compound	symmetry	case	theory	ionization potential [eV]
BaSc2Nb2O9(105) surface	I4/mmm	-	ML-DFT-r2SCAN	6.39
Gd4Cd4Te8Se3(331) surface	F-43m	-	ML-r2SCAN+D4	5.24
Li8C7N12(001) surface	C2/m	-	ML-DFT-r2SCAN	5.61
C5H5ON3(111) surface	P-1	-	ML-DFT-r2SCAN	6.01
Ge2S4KrF14	C2/m	(010) surface	ML-r2SCAN+rVV10	8.38
calcium monoselenide (CaSe)	Fm-3m	(100) slab	ML-DFT-r2SCAN	4.99
NaMgPS4(103) surface	I-4	-	ML-r2SCAN+rVV10	6.13
ordered ZnSb0.5P1.5(010) surface	Cc	-	ML-r2SCAN+rVV10	5.31
Li3VH6(101) surface	P21/c	-	ML-r2SCAN+rVV10	3.63
Sr2InSb2F(100) surface	P42/mcm	-	ML-r2SCAN+rVV10	3.89
CaAl2GaBO7(100) surface	P21	-	ML-DFT-r2SCAN	5.61
Ni9O8F2	P-4m2	(001) surface	ML-DFT-r2SCAN	5.30
Ca3GeCl2(001) surface	C2/m	-	ML-DFT-r2SCAN	2.94
KLiCdSiTe4(100) surface	I-4	-	ML-r2SCAN+rVV10	5.54
Ba2Sc2O5(010) surface	Ima2	-	ML-DFT-r2SCAN	5.13
MgAlCrS4(013) surface	Imma	-	ML-r2SCAN+rVV10	5.80